Estimates, from a fitted model

# ML-estimated thermal conductivity [W/(m K)]; ML-estimated Debye characteristic temperature [K]
Hg(HO)2 is 2.55 179
Ba0.5Ni0.5SnO3 (barium nickel tin oxide) is 3.47 406
SbDy3S6 is 0.89 267
Cd2SiAs4 is 1.35 228
HgHClO is 0.92 153
RbHo(WO4)2 is 2.58 306
ScN5Si3 is 15.2 872
SnNb4Te4 (tin niobium telluride) is 1.27 209
zircon-type titanium orthosilicate is 8.1 792
Yb3Fe5O12 (ytterbium iron oxide) is 5.2 477
LaGa is 6.2 248
GeSiTe3 is 1.31 164
Na3Ga3Ag4Te8 (sodium gallium silver telluride) is 0.426 143
As2CdS4 (Fd-3m, No. 227) is 1.21 205
SnSiS3 (R-3, No. 148) is 1.80 220
TiOS is 4.63 435
EuEr2S4 (europium erbium sulfide) is 1.55 266
Fe1.9Mg0.1GeO4 is 3.94 487
CeOSbS2 is 0.91 256
Ta2PdO6 is 7.0 426
Gd3NbO7 (gadolinium niobium oxide) is 0.99 422
CsLiW3O10 is 1.91 296
Hf0.95In0.05Se3 (hafnium indium selenide) is 2.05 201
LaSbSe1.25P0.75O is 1.35 224
GePt2S6 is 18.8 257
SrGeAg2Se4 is 0.51 176
Sc2ZnGeTe6 is 0.93 200
LaSc0.8712Pd0.0088Sb (lanthanum scandium palladium antimonide) is 3.65 246
CdH4SO6 is 1.29 324
CsLa2Na3Te5 (cesium lanthanum sodium telluride) is 0.66 156
Ca4In6O13 (calcium indium oxide) is 4.39 437
NiMo2S4 (nickel molybdenum sulfide) is 3.20 375